These calculated values have been blurred a little, so none is exact.

Question: For the Ga_Al–Ca_Al center in wurtzite AlN, what is the binding energy E_b for Ca_Al^{+1} + Ga_Al^{0} ⇌ (Ca_Al-Ga_Al)^{+1} (isolated defects minus complex) in approximate DFT (r2SCAN)? Answer: -0.08 eV.
The value we adopt for the approximate DFT (r2SCAN) binding energy E_b for B_Si^{-1} + H_i^{+1} ⇌ (B_Si-H_i)^{0} (isolated defects minus complex) of B on Si's site next to interstitial H in 3C-SiC (F-43m) is 2.11 eV.
System: the Sc_Ga–Fe_Ga center in wurtzite GaN; functional: approximate hybrid DFT (HSE06); binding energy E_b for Fermi level in the middle of the gap (isolated defects minus complex): -0.11 eV.
In approximate PBE0, the binding energy E_b for S_O^{+2} + O_i^{0} ⇌ (S_O-O_i)^{+2} (isolated defects minus complex) associated with the O_i–S_O center in monoclinic HfO2 (remark: S_O–O_i(+2) has rearranged away from the named sites) is 3.91 eV.
Note on the La_Hf–B_Si center in zircon-type HfO4Si: binding energy E_b for B_Si^{0} + La_Hf^{-1} ⇌ (B_Si-La_Hf)^{-1} (isolated defects minus complex) with approximate DFT (r2SCAN) is 0.2 eV.
Evaluating the binding energy E_b for Y_La^{0} + V_La^{-1} ⇌ (Y_La-V_La)^{-1} (isolated defects minus complex) for the V_La–Y_La center in hexagonal La2O3 (remark: the host may rearrange around Y_La–v_La(-1); the host may rearrange around v_La(-1)) with approximate PBE0 gives about 0.48 eV.
The binding energy E_b for La_Ca^{0} + La_Ca^{+1} ⇌ (La_Ca-La_Ca)^{+1} (isolated defects minus complex) obtained with approximate hybrid DFT (HSE06) for the La_Ca–La_Ca center in fluorite CaF2 is 0.25 eV.
